Estimates, from a fitted model

Table. ML-estimated Debye temperature Θ_D [kelvin].
NbAlPd2 216
NiBaGdO4 355
BiPd0.9Li0.1Te 173
Mn2.4472Sb0.2128B2Rh5 352
Nb0.95Zr0.05 265
RhCr6Sn6 319
ClW2 237
Cr2Si (Fddd) 672
Sr2Sn3AsIrPt2 217
AgSe2Sm (C2/m) 207
AgBi4 (I4/mmm) 105
ErCuMg 233
PdTlTi (Pmmn) 218
Ni0.9Ir0.1 (Fm-3m) 422
LiLuHgSe3 176
RuZnCa3O6 438
RbAgCsTe3 129
Ti0.04Cr2.96Ir5 425
Ti0.865Sn0.15S2 327
SiMo4Se4S4 317
Mo2HoSi2N 452
Ba3InO7 307
Ho2Mn8Al17W 478
Hf0.85B0.15Ti 283